Estimates for ideal, clean interfaces

| Formula | Functional | Remark | Interfacial work of separation [J/m^2] |
|---|---|---|---|
| α-W (100) on a manganese(II) fluoride (100) substrate | surrogate r²SCAN+rVV10 | this method failed a lab check: work of separation | 1.92 |
| copper (111) on a magnesium bromide (0001) substrate | surrogate r²SCAN+rVV10 | this method failed a lab check: work of separation | 0.27 |
| indium monotelluride (100) on a PrPt$_2$ (100) substrate | surrogate r²SCAN+rVV10 | - | 1.83 |
| P-4m2 CdZnTe2(001) [zincblende (100)] on I4/mmm Ba2ZrO4(001) | surrogate r²SCAN+rVV10 | - | 0.55 |
| Im-3m W(110) on P4/mmm MnPt(001) | surrogate r²SCAN+rVV10 | - | 4.7 |
| PrMg$_2$ (110) on a phosphorus pentoxide (100) substrate | surrogate r²SCAN+rVV10 | this method failed a lab check: work of separation | 1.5 |
| Pm-3m TiRu(100) on P63/mmc SrAgP(10-10) | surrogate r²SCAN+rVV10 | this method failed a lab check: work of separation | 1.64 |
| Nb$_3$Te (110) on a Pd$_7$Se$_2$ (001) substrate | surrogate r²SCAN+rVV10 | - | 4.78 |
| tantalum nitride (10-10) [P-6m2] on a barium stannate (100) substrate | surrogate r²SCAN+rVV10 | this method failed a lab check: work of separation | 2.17 |
| yttrium dihydride (111) on a cesium oxide (0001) substrate | surrogate r²SCAN+rVV10 | this method failed a lab check: work of separation | 0.32 |
| Ag$_2$ZnSiS$_4$ (010) on a calcium molybdate (101) substrate | surrogate r²SCAN+rVV10 | - | 0.59 |
| α-W (111) on a potassium magnesium hydride (110) substrate | surrogate r²SCAN+rVV10 | this method failed a lab check: work of separation | 1.89 |